This document contains no calculations or measurements, only machine-learned estimates of what each named method would give. Some random noise has been added.

For the neutral-pair binding energy (positive when the pair is more stable than its separate neutral parts) for interstitial Cu and an extra F atom between lattice sites on neighbouring sites in silicon, the ML-HSE06 value is 0.7 eV.
Density functional theory with ML-HSE06 puts the neutral-pair binding energy (positive when the pair is more stable than its separate neutral parts) for Hf occupying one Si site in the first coordination shell of Na substituting for Ge in SiGe (F-43m) at about 2.6 eV.
Note that the ML-HSE06 binding energy of the added interstitial for interstitial Ag bound to a vacancy decorated with four Mg on adjacent substitutional sites in Ge (Fd-3m) (remark: all defects neutral) is 3.1 eV.
With the ML-HSE06 functional, the trap binding energy (last interstitial only, all species neutral, positive if trapped) for a single Al interstitial bound to a monovacancy with two N substituted in its first shell in Ge works out to 5.0 eV.
Going by ML-HSE06, the neutral complex binding energy for one Zr atom in place of a host Si atom with a single Ba atom replacing Si as its nearest neighbour in Si (Fd-3m) should be 2.6 eV.
The ML-HSE06 functional places the total binding energy for a cluster of one Al and three Ga substituted next to a vacancy in silicon (remark: all defects neutral) at 5.14 eV.
The predicted binding energy (separated minus paired, all defects neutral) for an interstitial Ru atom directly beside the Ag_Si substitutional defect in SiGe, using ML-HSE06, is 1.5 eV.
For Sc on the Ge sublattice adjacent to C at an interstitial site in SiGe, ordered as zinc blende (the real alloy is random), ML-HSE06 gives the neutral complex binding energy as 2.72 eV.
In the ML-HSE06 description of SiGe, ordered as zinc blende (the real alloy is random) with the S interstitial sitting right next to Cr occupying one Si site (remark: all defects neutral), the defect-pair binding energy is 1.75 eV.
ML-HSE06 predicts the total association energy (energy released when the vacancy and all dopants come together, all species neutral) for the vacancy-dopant cluster Be3CV in Ge to be about 1.9 eV.
Note that the ML-HSE06 defect-pair binding energy (all species neutral, positive for attraction) for an interstitial Sc atom and B on the Ge sublattice in adjacent positions in the SiGe, ordered as zinc blende (the real alloy is random) lattice is 1.67 eV.
For the first-neighbour pair formed by substitutional Y on the Ge site and an empty Ge lattice site in SiGe (remark: all defects neutral), the pair binding energy expected from ML-HSE06 is about 3.5 eV.
Density functional theory with ML-HSE06 puts the neutral-pair binding energy for a defect pair in germanium with Zr at a site normally held by Ge next to an extra Ni atom between lattice sites at 2.0 eV.
The ML-HSE06 value of the binding energy (drop in energy from two distant neutral defects to one neutral pair) for a substitutional Sn atom with interstitial Na as its nearest neighbour in Ge is 0.11 eV.
